formula  space group  functional  estimated direct-gap volume deformation potential a_V [eV]
TaCsB2O6  Pmn21  ML-r²SCAN+rVV10  -1.70
Co2BaS2F18  C2/c  ML-r²SCAN  0.35
SrP2Se3S3  R3  ML-r²SCAN+rVV10  1.47
BaHfF6 (barium hexafluorohafnate)  P21/c  ML-r²SCAN  -2.76
MgIn2SnO6  R3  ML-r²SCAN  -5.44
Hf2MgO5  Pm-3m  ML-r²SCAN  -0.60
PbFrI3  Pnma  ML-r²SCAN+rVV10  0.76
FeAs3P6O24  R3  ML-r²SCAN+U  -1.56
HgKF3  Pm-3m  ML-r²SCAN  -1.09
Mo2MgO4  Pnma  ML-r²SCAN+U  -2.05
Co2Ge3Te3  R-3  ML-r²SCAN  -1.62
Ag2BeF12  P-4m2  ML-r²SCAN+rVV10  0.81